Estimates for ideal, clean interfaces

Crystal  Method  Remark  Result
Os(0001) on K-ended KMgF3(001) (cubic perovskite structure)  ML-predicted r²SCAN+rVV10  this method failed a lab check: a work of adhesion's change between two substrates  separation work 0.35 J m⁻²
I41/amd Sn(101) on I-42d AgInSe2(101)  ML-predicted r²SCAN+rVV10  this method failed a lab check: work of separation  ideal work of separation (W_sep) 0.68 J m⁻²
Cmcm CrB(010) on Pmmn TaNi3(001)  ML-predicted r²SCAN+rVV10  -  ideal work of separation (W_sep) 5.07 J m⁻²
Ti(0001) [P63/mmc]/YCo5(0001) [P6/mmm] junction  ML-predicted r²SCAN+rVV10  -  ideal work of separation (W_sep) 5.66 J m⁻²